Estimated by a model fitted to DFT

Within estimated HSE06, C at a site normally held by Ge with a single As atom replacing Si as its nearest neighbour in zinc-blende SiGe (an ordered alloy) is found to have a binding energy evaluated at the conduction band's bottom of 0.34 eV.
A P atom occupying a B site beside a Mg atom occupying a B site in cubic BN was studied in ML-estimated HSE06, where its binding energy associated with Mg_B(-1) + P_B(+2) → Mg_B–P_B(+1) equals 1.62 eV.
A Sr atom occupying a Ge site paired with a Cr interstitial in tetragonal GeO2 was studied in ML-HSE06, where its binding energy associated with Sr_Ge(-1) + Cr_i(+3) → Sr_Ge–Cr_i(+2) equals 2.23 eV.
Within estimated HSE06, Te on O's site next to Ti on Hf's site in monoclinic HfO2 is found to have a binding energy (positive if they attract) (Te_O(+6) + Ti_Hf(0) → Te_O–Ti_Hf(+6)) of 1.32 eV.
The 1NN complex of Al substituting for Ga with interstitial Fe in wurtzite GaN was studied in ML-estimated HSE06, where its binding energy (Fermi level at mid-gap) equals 0 eV.
Substitutional potassium on the silicon sublattice beside beryllium replacing a silicon atom in zircon-type ZrSiO4 was studied in ML-predicted HSE06, where its fixed-charge binding energy for Be_Si(-1) + K_Si(-1) → Be_Si–K_Si(-2) equals 1.48 eV.
The N_Se substitutional defect adjacent to a single Cr interstitial in 2H-WSe2 (P63/mmc) was studied in surrogate HSE06, where its binding energy (positive if they attract) (between neutral defects) equals 1.85 eV.
Si on Ti's site next to a vacancy of O in anatase TiO2 (I41/amd) was studied in ML-HSE06, where its pair binding energy at total charge +2 equals 0.28 eV.
Within estimated HSE06, an interstitial H atom and Ti occupying one W site side by side in tungstenite (WS2) (P63/mmc) is found to have a binding energy (positive if they attract) (Ti_W(-1) + H_i(+1) → Ti_W–H_i(0)) of 0.93 eV.
Within ML-predicted hybrid DFT (HSE06), an interstitial fluorine atom complexed with an interstitial vanadium atom in low quartz (silica) is found to have a binding energy E_b (positive if bound) for (F_i-vanadium_i)^{0} formed from F_i^{-} + vanadium_i^{+} of 1.63 eV.
W on Hf's site next to interstitial K in Hf0.5Zr0.5O2 in hafnia's polar orthorhombic form, with Hf and Zr in alternate (001) planes was studied in surrogate HSE06, where its binding energy (Fermi level at the host's own trapped hole's level) equals 0.02 eV.
The As_O-H_i pair in monoclinic ZrO2 was studied in ML-predicted HSE06, where its binding energy (positive if they attract) (As_O(+3) + H_i(+1) → As_O–H_i(+4)) equals 0 eV.
A complex of an extra, interstitial nitrogen atom and interstitial oxygen in cubic CdTe was studied in surrogate HSE06, where its neutral complex dissociation energy equals 0.47 eV.
P in place of one O atom next to Zr substituting for Al in theta-Al2O3 (C2/m) was studied in surrogate HSE06, where its defect-pair binding energy for P_O(0) + Zr_Al(+1) → P_O–Zr_Al(+1) equals 0.16 eV.
A vacancy on the O sublattice paired with interstitial N at nearest-neighbour distance in wurtzite ZnO (P63mc) was studied in ML-predicted HSE06, where its binding energy (positive if they attract) (between neutral defects) equals 1.68 eV.
Ga in place of one F atom paired with a Sc_Ca substitution in fluorite CaF2 was studied in ML-HSE06, where its binding energy of the -1 complex equals 1.09 eV.
A complex of interstitial Co and Fe occupying one La site at nearest-neighbour separation in rhombohedral LaAlO3 was studied in surrogate HSE06, where its pair binding energy at total charge -2 equals 1.67 eV.
A vacant In site as a nearest neighbour of an extra Be atom between lattice sites in cubic In2O3 was studied in ML-estimated HSE06, where its binding energy (positive if they attract) (v_In(-3) + Be_i(+2) → v_In–Be_i(-1)) equals 4.27 eV.
Within ML-predicted HSE06, the Ag-on-Al substitution as a nearest neighbour of a single Zr atom replacing Al in wurtzite AlN (P63mc) is found to have a binding energy of the pair in charge state +1 of 0.3 eV.
Within surrogate HSE06, the In_Ga-In_Ga pair in zinc-blende GaSb is found to have a binding energy of the 0 complex of -0.03 eV.
Within surrogate HSE06, silver replacing a silicon atom next to a manganese atom at an interstitial site in diamond cubic Si (Fd-3m) is found to have a binding energy, neutral complex from neutral partners of 2.03 eV.
Within ML-predicted HSE06, Cl at a C site next to a Te_Si substitution in 4H-SiC is found to have a binding energy of the +2 complex of 1.27 eV.
Within estimated HSE06, the first-neighbour pair formed by N substituting for O and a single Na atom replacing In in InGaZnO4 (P2/m) (an ordered alloy) is found to have a neutral-state association energy of 2.25 eV.
Within ML-predicted HSE06, a Si atom occupying a N site paired with a Fe atom at an interstitial site in beta-Si3N4 is found to have a binding energy (attraction positive) for Si_N(+1) + Fe_i(0) → Si_N–Fe_i(+1) of 1.42 eV.
Within ML-estimated HSE06, Cl on As's site next to Mn on Al's site in zinc-blende AlAs (F-43m) is found to have a binding energy (positive if they attract) (between neutral defects) of 1.75 eV.
Be in place of one Cu atom paired with a Ga_Cu substitution in cuprite (Cu2O) was studied in ML-HSE06, where its binding energy in the neutral charge state equals 0.21 eV.
Within ML-HSE06, an extra Li atom between lattice sites paired with the V_Y defect at nearest-neighbour distance in bixbyite Y2O3 is found to have a binding energy with pair and constituents neutral of 5.1 eV.
Within ML-HSE06, the Si_Ga substitutional defect as a nearest neighbour of Hf at a site normally held by In in CuAu-type InGaAs2 (an ordered alloy) is found to have a binding energy with the Fermi level at mid-gap of -0.28 eV.
Within estimated HSE06, interstitial Cr next to interstitial H in rock-salt MgO is found to have a binding energy for Cr_i(+2) + H_i(+1) → Cr_i–H_i(+3) of -0.51 eV.
Within ML-HSE06, a nearest-neighbor pair of B replacing a Hf atom and an Al atom occupying a Si site in HfSiO4 (I41/amd) is found to have a binding energy (positive if they attract) (between neutral defects) of 1.4 eV.
The 1NN complex of one Ga atom in an interstitial position with one W atom in place of a host Ga atom in zinc-blende GaP was studied in estimated HSE06, where its stabilization energy of the pair in W_Ga(+1) + Ga_i(+1) → W_Ga–Ga_i(+2) equals 0.55 eV.
Within ML-estimated HSE06, a Mo atom occupying a Ga site next to a Sc atom occupying a Ga site in β-Ga2O3 is found to have a stabilization energy of the pair in Mo_Ga(+3) + Sc_Ga(0) → Mo_Ga–Sc_Ga(+3) of 0 eV.